Properties predicted by machine learning for possibly hypothetical materials (not first-principles results):

Compound; Symmetry; Case; Functional; Remark; Result
HfNb on amorphous Al2O3; -; -; ML-DFT-r2SCAN; "a learned potential made the glass; this method failed a lab check"; effective work function (EWF) 3.7 eV
amorphous P21Ga21Te58; -; -; ML-r2SCAN with HSE06's shift; "a learned potential made the glass; this method failed a lab check"; predicted E_Tauc 0.7 eV
Ca8IrPt2Na; Cmmm; (010) surface; ML-DFT-r2SCAN; -; work function Φ 2.7 eV
Pd2Ca2Si; Fdd2, #43; -; ML-DFT-PBEsol; -; intrinsic resistivity at 300 K 68 uOhm cm
W host with O solute at T = 900 K; -; -; ML-DFT-r2SCAN; -; grain-boundary segregation free energy ΔG_seg -3.1 eV
amorphous Ta-doped ZrO2 (12 cation % Ta); -; -; ML-r2SCAN+rVV10; a learned potential made the glass; formation energy per atom (E_form) -3.6 eV atom⁻¹
P63/mmc Zr(10-11) on R-3c InF3(01-12), fit 2; -; -; ML-r2SCAN+rVV10; this method failed a lab check; work of separation (WoS) 4.0 J m⁻²
ZnTi3CN; P-3m1, #164; -; ML-DFT-r2SCAN; -; predicted band gap 0.0 eV
two-layer VRuTe4; -; -; ML-r2SCAN+rVV10; this method failed a lab check; reversible work of separation per unit interface area 0.38 J m⁻²
zirconium disulfide; R-3m, #166; point defect Dy_{Zr}; ML-r2SCAN+rVV10 with HSE06 band edges; "further charges may be stable; 4f levels left out"; ε(0/−) − Ev 0.0 eV
Ni host with Nb solute at T = 800 K; -; -; ML-DFT-r2SCAN; -; grain-boundary segregation free energy ΔG_seg -0.6 eV
SrCe3ZrTi5O15; P-1; -; ML-r2SCAN+U; -; hole eff. mass 7 m0
Pu4MoO10; I4/m, #87; -; ML-DFT-r2SCAN; -; electron band mass 7 m0
P42/mnm MgF2(100)/Fm-3m Mg2Si(111) heterojunction; -; -; ML-r2SCAN+rVV10 with HSE06 band edges; -; valence band offset (MgF2 relative to Mg2Si) -7.2 eV
Sc2S5; C2/c; (11-1) surface; ML-r2SCAN+rVV10; -; IP 5.9 eV
VTe2Pd4S2; P4/mmm, #123; -; ML-DFT-r2SCAN; -; modulus of elasticity in shear 19 GPa
InCs3; Fm-3m, #225; -; ML-DFT-HSE06; -; predicted band gap 0.0 eV
Fe4BaAs4; Pmm2, #25; (100) surface; an ML model of the study of adsorption in HSE06+D4 (starting from r2SCAN's structures); -; E_ads(O) from HSE06+D4 -0.2 eV
K2AgCuCl4; P-1; -; ML-r2SCAN+rVV10; -; predicted band gap 2.1 eV
CdSr2O2Br2; C2/m, #12; -; ML-DFT-r2SCAN; -; hole eff. mass 3 m0
RhNaK2H6; P-3m1, #164; -; ML-DFT-r2SCAN; -; predicted band gap 3.3 eV
Ru; P63/mmc; dilute Zr solute; ML-DFT-r2SCAN; -; solution energy relative to the elemental solute -0.3 eV
Ru2Se3; Pbcn, #60; -; ML-DFT-r2SCAN; -; free-carrier plasma frequency 0.8 eV
MoS2 monolayer on an IrO2(110) electrode; -; -; ML-r2SCAN+rVV10 with HSE06 band edges; this method failed a lab check; Schottky barrier height for electrons 1.2 eV
amorphous germanium-silicon-arsenic-selenium-sulfur (22 at.% Ge, 28 at.% Si, 6 at.% As, 20 at.% Se and 24 at.% S); -; -; ML-r2SCAN+D3; a learned potential made the glass; formation energy per atom (ΔEf) -0.2 eV atom⁻¹
amorphous Si35Te3.9O27.5N33.6; -; -; ML-DFT-r2SCAN; a learned potential made the glass; static dielectric constant ε0 7.3
C15H23NO; C2, #5; -; ML-G0W0 with spin-orbit coupling; -; predicted band gap 6.7 eV
In4Ru3; I-4m2, #119; (001) surface; ML-RPBE; -; adsorption energy of atomic hydrogen at the GGA-RPBE level -0.3 eV
Zr2Ti4Ni6Ge4As8Pt3; P63mc, #186; -; ML-r2SCAN+rVV10; -; modulus of elasticity in shear 69 GPa
lithium nickel phosphate; Pnma, #62; (010) surface; ML-r2SCAN+rVV10; -; specific surface energy 1.1 J m⁻²
HfBi4Pb2O12; P1, #1; point defect Va_{O}^×, O-rich; ML-DFT-r2SCAN; -; E_form 1.4 eV
V2Fe3Si4; Fmmm; (102) surface; ML-RPBE; -; adsorption energy of atomic hydrogen at the GGA-RPBE level -0.5 eV